The numbers that follow are not calculations or measurements: all are machine-learned estimates of what the specified method would give. Some random noise has been added.

With the estimated DFT (r2SCAN) functional, the best-site segregation energy for Li at an interstitial site at the interface that Si(111) forms with Ca (remark: an idealized interface) works out to -0.4 eV.
The predicted interfacial segregation energy for the CuGa2/Ge(111) heterointerface hosting a substitutional B atom (remark: an idealized interface), using estimated DFT (r2SCAN), is about -0.08 eV.
Going by estimated DFT (r2SCAN), the bulk-to-interface transfer energy (dopant energy at the best interface site minus that in the semiconductor) for the Ti interstitial in the interfacial region of HfGe/Si(100) (remark: an idealized interface) should be -3.9 eV.
Density functional theory with estimated DFT (r2SCAN) puts the dopant segregation energy (best interface site relative to the semiconductor interior, negative if the interface is preferred) for a single S interstitial at the interface between YGa6 (relaxed from COD 1523759) and SiGe(110) (remark: an idealized interface) at -3.8 eV.
The best-site segregation energy that estimated DFT (r2SCAN) assigns to interstitial Mo at the interface of amorphous Al0.6Hf0.4O1.7 on SiGe(100) (remark: an idealized interface; a learned potential made the glass) is -0.2 eV.
The estimated DFT (r2SCAN) result for the interfacial dopant segregation energy of interstitial C at the buried interface of NbGe2-covered Si(110) (remark: an idealized interface) is -2.9 eV.
Within the estimated DFT (r2SCAN) approximation, the segregation energy (best interface site versus semiconductor bulk, negative values favour pile-up) for the Bi-on-Si substitution at the interface that Si(110) forms with ZrGa (relaxed from COD 1522708) (remark: an idealized interface) takes the value -1.17 eV.
The estimated DFT (r2SCAN) result for the best-site segregation energy of an interface between V3Pd and SiGe(110) containing C on the Si sublattice (remark: an idealized interface) is about -1.13 eV.
The value we adopt for the estimated DFT (r2SCAN) dopant segregation energy (best interface site relative to the semiconductor interior, negative if the interface is preferred) of an interstitial Co atom at the CuAl/SiGe(110) interface (remark: an idealized interface) is about -2.73 eV.
The estimated DFT (r2SCAN) prediction for the solute segregation energy (energy with the dopant at its preferred interface site less that with it in the semiconductor) of TiAl3 on Si(111) with the N interstitial at the interface (remark: an idealized interface) is -1.4 eV.
For the amorphous SixGe1−xO2 (x = 0.7)/Si(100) heterointerface hosting the B_i defect (remark: an idealized interface; a learned potential made the glass), the segregation energy (best interface site versus semiconductor bulk, negative values favour pile-up) at the estimated DFT (r2SCAN) level of theory is -3.08 eV.
Estimated DFT (r2SCAN) energy of segregation (dopant at the optimal interface site minus dopant in the semiconductor) for the amorphous TiO2/Ge(100) heterointerface hosting one Sc atom in an interstitial position (remark: an idealized interface; a learned potential made the glass): -6.3 eV.
With estimated DFT (r2SCAN), the dopant segregation energy (best interface site relative to the semiconductor interior, negative if the interface is preferred) for the Ta interstitial at the buried interface of HfSi-covered SiGe(110) (remark: an idealized interface) is -3.6 eV.
The short answer is that the estimated DFT (r2SCAN) segregation energy (negative when the best interface site is more stable than a site inside the semiconductor) for a single B atom replacing Si at the junction of TaIr3 and Si(100) (remark: an idealized interface) is -0.5 eV.
Based on estimated DFT (r2SCAN), the best-site segregation energy for Ge on a host lattice site in the interfacial region of ScRu/Si(111) (remark: an idealized interface) is estimated at about 0.0 eV.
